A fitted model's guesses for materials that may not exist (not first-principles results)

Q: What does ML-r2SCAN give for BaNp₂Al₄O₁₃ in #62?
A: The shear modulus is 86 GPa.